Properties predicted by machine learning for known or invented materials (not first-principles results):

With ML-r2SCAN+U, we obtain for CoMnGe₂O₆ (C2/c, No. 15) a cell volume per atom of 11.4 Å3/atom. With ML-r2SCAN+rVV10, we obtain for Sr(001) on Si-terminated Mo₅Si₃(110) (W5Si3 type) a film–substrate separation of 2.09 Å. With ML-r2SCAN+rVV10, we obtain for ordered Zn₀.₅Cd₀.₅Te₀.₈S₀.₂ (I-4, No. 82) (300 K) a percentage contribution of four-phonon processes to the scattering of heat-carrying phonons of 17.8. Calculations on Ca₃Ni₂PtIn₃ (P-62m, No. 189) with ML-r²SCAN yield a worst-axis resistivity scaling figure of merit ρ0 × λ of 19.2 ×10⁻¹⁶ Ω m². Calculations on Ta₃VSi₅SbP₄ (P6₃/mmc, No. 194) with ML-r²SCAN yield an absolute DOS spin polarization at EF of 1.8 %. Calculations on Bi₃Fe₂Ta₃O₁₄ (R-3m, No. 166) with ML-r²SCAN yield a universal anisotropy index A^U of 0.104. With ML-r²SCAN, we obtain for Sr₆Mg₂Si (P-62m, No. 189) a single-crystal elastic constant C33 of 27 GPa. With ML-r²SCAN, we obtain for HfVPd₂ (Pmmm, No. 47) an interband ε2 at 3 eV of 12.9. With ML-r²SCAN, we obtain for RuMgAl4 (I4/mcm) an absorption cross section per unit volume of a small sphere in water from 400 to 700 nm of 13.2 μm²/μm³. With ML-r²SCAN, we obtain for SrCoSn₂ (Cmcm, No. 63) a real part ε1 of the complex permittivity for 633 nm light of 4.6. With ML-r²SCAN, we obtain for Sr₂Ag₄IrSn₃ (P-4m2, No. 115) a cohesive energy Ec including the spin-orbit interaction of 3.35 eV atom⁻¹. With ML-HSE, we obtain for K₂AlZnAsSe₆ (Pmm2, No. 25) an optical refractive index of 2.19.